Machine-learning estimates for known or invented materials (not calculations).

We ran an ML model of a dielectric-dependent hybrid + spin-orbit coupling on the Ba₀.₅Sr₀.₅Zr₀.₅Ti₀.₅O₃/LaScO₃ interface grown on LaScO₃(001) (remark: this method failed a lab check) and found that its VBM of Ba₀.₅Sr₀.₅Zr₀.₅Ti₀.₅O₃ relative to LaScO₃ is -0.04 eV.
When the (10-17) facet of ZnNi₂MoP₃ (R3m) is calculated with ML-r2SCAN+rVV10, the E_vac − EF is 4.88 eV.